{"formula": "a-Al2O3 with a CaMg metal gate", "xc": "ML-DFT (r2SCAN)", "remark": "a learned potential made the glass; this method failed a lab check", "metal gate effective work function [eV]": 3.29}
{"formula": "a-Al2O3 with a Pt3Nb metal gate, with 2 interfacial O atoms per nm²", "xc": "ML-DFT (r2SCAN)", "remark": "a learned potential made the glass; this method failed a lab check", "metal gate effective work function [eV]": 5.14}
{"formula": "Hf3V on amorphous HfO2 with 7 O/nm² between them", "xc": "ML-DFT (r2SCAN)", "remark": "a learned potential made the glass; this method failed a lab check", "metal gate effective work function [eV]": 3.50}
{"formula": "a-ZrO2 with a crystalline Sc3Hf metal gate", "xc": "ML-DFT (r2SCAN)", "remark": "a learned potential made the glass; this method failed a lab check", "metal gate effective work function [eV]": 3.48}
{"formula": "a-Al2O3 with a crystalline Ni3Ta metal gate, with 4.5 interfacial O atoms per nm²", "xc": "ML-DFT (r2SCAN)", "remark": "a learned potential made the glass; this method failed a lab check", "metal gate effective work function [eV]": 4.70}
{"formula": "a-HfO2 with a largely disordered YNb metal gate, with 4.5 interfacial O atoms per nm²", "xc": "ML-DFT (r2SCAN)", "remark": "a learned potential made the glass; this method failed a lab check", "metal gate effective work function [eV]": 3.38}
{"formula": "a-Al2O3 with a Ca3Ir metal gate", "xc": "ML-DFT (r2SCAN)", "remark": "a learned potential made the glass; this method failed a lab check", "metal gate effective work function [eV]": 3.29}
{"formula": "a-ZrO2 with a crystalline Ir3Ru metal gate", "xc": "ML-DFT (r2SCAN)", "remark": "a learned potential made the glass; this method failed a lab check", "metal gate effective work function [eV]": 4.91}
{"formula": "crystalline RhRu on amorphous Al2O3", "xc": "ML-DFT (r2SCAN)", "remark": "a learned potential made the glass; this method failed a lab check", "metal gate effective work function [eV]": 4.94}
{"formula": "a-HfSiO4 with a CrPb metal gate", "xc": "ML-DFT (r2SCAN)", "remark": "a learned potential made the glass; this method failed a lab check", "metal gate effective work function [eV]": 4.38}
{"formula": "crystalline Ga on amorphous HfO2", "xc": "ML-DFT (r2SCAN)", "remark": "a learned potential made the glass; this method failed a lab check", "metal gate effective work function [eV]": 3.96}
{"formula": "a-ZrO2 with a crystalline beryllium metal gate, with 2 interfacial O atoms per nm²", "xc": "ML-DFT (r2SCAN)", "remark": "a learned potential made the glass; this method failed a lab check", "metal gate effective work function [eV]": 3.75}